According to ML-r2SCAN meta-GGA, Ba5RhAg2O in Cmc21 has a density of states at the Fermi level of 0.532 per eV per atom.
At the ML-r2SCAN+rVV10 level, Ag2Se in P-3m1 shows a product of electrical resistivity ρ and carrier mean free path λ of 134 ×10⁻¹⁶ Ω m².
According to ML-HSE06 hybrid DFT, ZnSeO4 in I4_1/a has an αe of 7.0 Å³ per formula unit.
According to ML-r2SCAN+rVV10, Rb2Pd3Se4 in Fddd has a vib. free energy (600 K) of -210 meV atom⁻¹.
At the ML-r2SCAN meta-GGA level, ScMnZn2CoPt6 in Imma shows a largest local spin moment inside an integration sphere of 3.96 μ_B.
At the ML-r2SCAN meta-GGA level, La3NdTlAg3Pd4O12 in P2_1/c shows a polaronic electron mass of 1.33 m_0.
According to ML-r2SCAN+U, SiW(PO4)2 in P2_1/m has an estimated slope of Eg versus the natural logarithm of volume of -0.55 eV.
According to ML-r2SCAN+rVV10 shifted to the HSE06 gap, YTl3Cr2SnGe2S9 in P-1 has a Δn(λ → ∞) of 0.157.
At the ML-r2SCAN meta-GGA level, ScCu2Al in Fm-3m shows a largest phonon band gap of 28 cm-1.
At the ML-r2SCAN meta-GGA level, Ni2AuCu3 in P4/mmm shows an elastic modulus c44 of 91.7 GPa.
According to ML-r2SCAN meta-GGA, MoPt6Ir in Fmmm has a plasma frequency along the direction where it is lowest of 3.75 eV.
According to ML-r2SCAN+rVV10 with HSE06 band edges, the GeAsSe(001)/As2Se3(010) interface has a barrier height for electrons going from As2Se3 to GeAsSe of -0.14 eV.
According to ML-r2SCAN+rVV10, amorphous 78SiO2·9.9Al2O3·6.6BaO·5.5TiO2 (remark: a learned potential made the glass) has an average nearest-neighbor bond length of 1.793 Å.
At the ML-r2SCAN meta-GGA level, Mg6GaAl12 in R-3 shows an unscreened free-carrier plasma energy ħω_p of 6.80 eV.
At the ML-r2SCAN meta-GGA level, Ta2Co4Ga3C3 in C2/c shows a ΔHf (incl. SOC) of -0.23 eV atom⁻¹.
According to ML-r2SCAN meta-GGA, DyMnSn in Pnma has a R at the reflectance dip of 41.1 %.
According to ML-r2SCAN meta-GGA, CaPtGa6 in P4/mmm has a spectral position of the reflectivity minimum of 638 nm.
According to ML-r2SCAN meta-GGA, Y6C2NbS3 in C2/m has an ε2^inter(0.75 eV) of 17.4.
At the ML-r2SCAN meta-GGA level, Zr4Al6VCuRh2 in Fm-3m shows a magnetization M of 0.002 μB per atom.
According to ML-r2SCAN + SOC, C12H12CuN2O8 in I4_1/a has a coefficient α of the linear-in-k spin splitting in the conduction band of 0.0000 eV Å.
At the ML-r2SCAN meta-GGA level, La5NiGe2 in Pbam shows an ε2 at 633 nm of 18.6.
According to ML-r2SCAN meta-GGA, Sm2Zn3Au4 in Cmce has a mass density of 12.2 g/cc.
At the ML-r2SCAN meta-GGA level, Ca2LaGa2 in Pmmn shows an ε2^inter(1.25 eV) of 26.1.
At the ML-r2SCAN+rVV10 level, BiTi2Te6 in P-31m shows an ε2^inter(1.25 eV) of 18.1.
At the ML-r2SCAN meta-GGA level, Zn2Ga5 in R-3m shows a density of states at the Fermi level with spin-orbit coupling of 0.335 per eV per atom.
At the ML-r2SCAN meta-GGA level, Sr3Mg2Ni7 in R-3m shows a spectral position of the reflectivity minimum of 449 nm.
According to ML-r2SCAN+rVV10, HfGeS3 in P-4b2 has a hole DOS effective mass of 1.42 m_0.
At the ML-r2SCAN meta-GGA level, Mg4Ir2B3 in C2/m shows a reflectivity for light of wavelength 450 nm of 38.2 %.
At the ML-r2SCAN meta-GGA level, BaZrSc2Co12Bi6 in Pc shows a Debye temperature (ΘD) of 222 K.
According to ML-r2SCAN meta-GGA, IrTa(PO4)3 in P1 has a bulk modulus of elasticity of 63 GPa.
At the ML-r2SCAN meta-GGA level, SrPtGa3 in Cmcm shows a plasmonic quality factor −ε1/ε2 at 633 nm of 0.41.
According to ML-r2SCAN meta-GGA, Y3Lu2Ir3Zn in Amm2 has an electrical resistivity times electron mean free path (ρ·λ) for transport along the best axis of 19.6 ×10⁻¹⁶ Ω m².